Surrogate-model predictions

Q: What does surrogate HSE06 give for the (Nb_Al–N_i) defect complex in alpha-aluminum oxide (#167)?
A: The binding energy (positive means attraction) for Nb_Al•• + N_i′ → (Nb_Al-N_i)• is 2.42 eV.

Q: What does ML-HSE06 give for the (Y_In–V_In) defect complex in bixbyite indium(III) oxide (#206)?
A: The binding energy (positive means attraction) for Y_In× + V_In′′′ → (Y_In-V_In)′′′ is 0.17 eV.

Task: estimate the surrogate HSE06 result for the (F_O–Li_i) defect complex in m-hafnia.
Answer: binding energy (positive means attraction) for F_O• + Li_i• → (F_O-Li_i)•• -0.19 eV